Estimates, from a fitted model

For each compound: ML-estimated melting point [K]; ML-estimated thermal conductivity [W/(m K)]
CuNbSe2 (copper niobium selenide) (P63/mmc, hexagonal) is 1372 2.59
K3LaAs2S8 is 946 0.90
Cs2BaSnI8 (cesium barium tin iodide) is 714 0.298
ClAgC2N2 is 409 1.09
I2O7 is 465 5.6
K4AlSi2P5 is 1228 1.73
Cs0.51Rb1.49 is 325 29.6
TaBe3 intermetallic is 2187 47.4
Pt2Ni6.58Se0.42 is 1610 35.0
Rb2NaVS4 is 987 0.92
Cs3PrBr6 is 1035 0.462
technetium tetraiodide (TcI4) is 675 0.97
AsPt3 is 1306 3.36
PrTi3NiS7 (praseodymium titanium nickel sulfide) is 1590 1.11
CaEu2Sr5Ho4O14 is 2225 1.60
Li3SbSe4 is 891 2.07
K2Rb6Pb7Br10Cl18 is 640 0.393
CaTa4S11 (calcium tantalum sulfide) is 1528 1.85
CsYS2 (cesium yttrium sulfide) is 1880 2.26
Na2SnBr6 (sodium tin bromide) (Fm-3m, cubic) is 683 0.71
ZrTc3Cl16 is 561 1.27
TiHfO7 (titanium hafnium oxide) is 1357 3.31
IO is 456 2.23
Sb4Ir3 (I-43d, cubic) is 1633 5.5